Predictions of a model fitted to DFT for materials that may not exist.

Q: What does ML-r²SCAN with HSE06 band edges give for the point defect Hg_Ge in Ag₂GeO₃ [P2₁2₁2₁] (remark: further charges may be stable)?
A: The ε(0/-1) − E_v is 0.76 eV.

Task: estimate the ML-r²SCAN+rVV10 with HSE06 band edges result for the point defect Va_Pt in NaBr·2H₂O [P2₁/c] (remark: further charges may be stable).
Answer: ε(0/-1) − E_v 2.63 eV

Q: What does ML-HSE give for the point defect Li_Sr in AlSb₃Sr₃ [Cmce] (remark: further charges may be stable)?
A: The ε(0/-1) − E_v is 0.05 eV.

Task: estimate the ML-HSE result for the point defect Li_Zn in As₄Ca₃Cu₂Zn₂ [P3̄m1] (remark: further charges may be stable).
Answer: ε(0/-1) − E_v 0.01 eV

Q: What does ML-r²SCAN with HSE06 band edges give for a vanadium dopant on a zirconium site in scheelite GeO₄Zr (remark: further charges may be stable)?
A: The ε(0/-1) − E_v is 2.99 eV.

Q: What does ML-HSE give for O on P's site in MgGeP2 [I-42d] (remark: further charges may be stable)?
A: The ε(0/-1) − E_v is 1.18 eV.

Task: estimate the ML-DD-RSH-CAM result for the point defect Va_O in OPb [Pnma] (remark: further charges may be stable).
Answer: ε(0/-1) − E_v 2.74 eV

Task: estimate the ML-HSE result for the point defect Li_Ca in Ba₃Ca₂N₆Si₂ [C2/c] (remark: further charges may be stable).
Answer: ε(0/-1) − E_v 0.36 eV

Q: What does ML-HSE give for Ce on Hf's site in ScHf3N5 [R-3m] (remark: further charges may be stable)?
A: The ε(0/-1) − E_v is 1.82 eV.

Task: estimate the ML-HSE result for Ti on Ce's site in Ce3Ti4CO16 [I41/acd] (remark: further charges may be stable).
Answer: ε(0/-1) − E_v 2.87 eV

Q: What does ML-HSE give for the point defect N_Si in BeN₂Si [Pna2₁] (remark: further charges may be stable)?
A: The ε(0/-1) − E_v is 3.49 eV.

Q: What does ML-r²SCAN with HSE06 band edges give for Ge on As's site in BaZnAsF [P4/nmm] (remark: further charges may be stable)?
A: The ε(0/-1) − E_v is 0.48 eV.